Machine-learning estimates, not calculations

formula, space group, case, method, result
monoclinic zirconia, -, tungsten–arsenic complex (WZr–AsO), estimated HSE06, pairing energy (isolated defects minus complex) for As_O[+3] + W_Zr[+2] → (As_O-W_Zr)[+5] -0.53 eV
4H-silicon carbide, -, nitrogen–scandium complex (Nᵢ–Sc_Si), estimated HSE06, pairing energy (isolated defects minus complex) for Sc_Si[0] + Nᵢ[+1] → (Sc_Si-Nᵢ)[+1] 1.35 eV
m-hafnium oxide, -, copper–aluminum complex (Cuᵢ–Al_Hf), estimated HSE06, pairing energy (isolated defects minus complex) for Al_Hf[0] + Cuᵢ[+2] → (Al_Hf-Cuᵢ)[+2] 1.5 eV
alpha-alumina, "R3̄c, No. 167", selenium–carbon complex (SeO–CO), ML-estimated HSE06, pairing energy (isolated defects minus complex) for C_O[+3] + Se_O[0] → (C_O-Se_O)[+3] 1.47 eV
silicon (Si), -, cobalt–palladium complex (Coᵢ–Pd_Si), ML-estimated HSE06, pairing energy (isolated defects minus complex) for neutral defects 1.2 eV
HZO (HfZrO₄), "Pc, No. 7", "vacancy–yttrium complex (VZr–YHf), long-range-ordered alloy", ML-HSE06, pairing energy (isolated defects minus complex) for Y_Hf[-1] + Vac_Zr[0] → (Y_Hf-Vac_Zr)[-1] 0.49 eV
carbon (C), "Fd3̄m, No. 227", hydrogen–phosphorus complex (Hᵢ–P_C), surrogate HSE06, pairing energy (isolated defects minus complex) for P_C[+1] + Hᵢ[0] → (P_C-Hᵢ)[+1] -0.22 eV
alpha-quartz silica, -, antimony–nitrogen complex (SbSi–NO), estimated HSE06, pairing energy (isolated defects minus complex) for neutral defects 3.67 eV
gallium nitride (GaN), -, hafnium–copper complex (HfGa–CuGa), surrogate HSE06, pairing energy (isolated defects minus complex) for neutral defects 3.12 eV